Rough figures, taken from calculations and perturbed at random.

Evaluating the valence band offset ΔEv (positive if lower in Bi₂Te₃) for a Bi₂Te₃/GeI₂ van der Waals heterostructure (remark: this method failed a lab check: barrier for holes) with approximate r²SCAN+rVV10 with HSE06 band edges gives -0.64 eV.
The approximate DFT-HSE06 prediction for the energy with respect to the main interfacial site when replacing silicon in the first atomic layer of Si₀.₇₅Ge₀.₂₅ of substitutional Be on Ge or Si sites at the Si₀.₇₅Ge₀.₂₅/Si(001) interface (1.69×10¹⁴ per cm²) (remark: the alloy is an ordered stand-in) is 0.0 eV.
When a phosphorus–magnesium defect pair (P_{N}–Mg_{Ga}) in alpha-GaN (remark: Mg_Ga–P_N can rearrange into a lower defect) is treated with approximate DFT-HSE06, the (0/−) CTL above the VBM is 0.6 eV.
With approximate DFT-r2SCAN, the activation energy for diffusion (Ea) for Re migration by the vacancy mechanism in Ir (Fm-3m, fcc, on Ir's site, paired with a vacancy of Ir) is about 5.2 eV.
